Output of a DFT surrogate for known or invented materials (not first-principles results).

We ran ML-hybrid DFT (HSE06) on In_{As} in InAl3As4 [R3m] (remark: further charges may be stable) and found that its (0/-1) level relative to the valence band maximum is 1.05 eV.
We ran ML-DFT (r2SCAN) on AcB2N3 [Cmc21] and found that its ε_s is 18.2.
When As_{i} in Ga7AlO12 [P-1] is calculated with an ML model of the study of a defect (r2SCAN, against HSE06's band edges) (remark: further charges may be stable), the E_f(defect) at E_F = (E_V + E_C)/2 for the most favorable chemical potentials is 4.07 eV.
We ran ML-DFT (r2SCAN) on amorphous Al50Sb42La8 oxide (remark: a learned potential made the glass) and found that its ΔE_form is -2.57 eV/atom.
We ran ML-DFT (r2SCAN) on the Ca2Ni4As3P(100) surface [P-4m2] and found that its surface energy σ is 0.91 J m⁻².
We ran ML-DFT (r2SCAN) on a crystalline V3HfN4 gate electrode on ZrO2, interfacial oxygen 4.5 nm⁻² (remark: a learned potential made the glass; this method failed a lab check) and found that its gate electrode EWF is 4.82 eV.
We ran ML-hybrid DFT (HSE06) on Sn_{In} in CuInSiS4 [I-4] (remark: further charges may be stable) and found that its (+1/0) level relative to the valence band maximum is 1.66 eV.
We ran ML-r2SCAN+rVV10 on the SmTaB4(10-12) surface [P6/mmm] and found that its work function is 3.62 eV.
We ran ML-DFT (r2SCAN) on Mg7In4AgRu8 [I-4m2] and found that its formation energy from the elements is -0.04 eV/atom.
We ran ML-hybrid DFT (HSE06) on the Sr3(BO3)P(10-10) surface [P6_3/mmc] (from the bulk band edges) and found that its ionization potential is 3.52 eV.
We ran ML-DFT (r2SCAN) on Sr8Co3N8 [P2] and found that its ε_∞ (r2SCAN) is 7.57.
When ScIr deposited on InP(110) is calculated with ML-r2SCAN with HSE06 band edges (remark: this method failed a lab check), the n-type Schottky barrier is 0.18 eV.
We ran ML-HSE06 with spin–orbit coupling on the junction between In0.375Ga0.625As0.3125P0.6875 and GaAs, coherently strained to (001)-oriented GaAs (remark: this method failed a lab check) and found that its conduction band discontinuity ΔE_c (positive if higher in GaAs) is -0.05 eV.
We ran ML-r2SCAN with HSE06 band edges on Br on O's site in Cd2BiO4 [P1] (in the growth that favours it most) (remark: further charges may be stable) and found that its midgap formation energy is 2.07 eV.
We ran ML-r2SCAN+rVV10 on Pb(111) on a SnO2(100) substrate (remark: this method failed a lab check) and found that its interfacial work of separation is 0.67 J m⁻².
When Ba3ZrHf2O9 [C222] is calculated with ML-DFT (r2SCAN), the shear modulus is 96 GPa.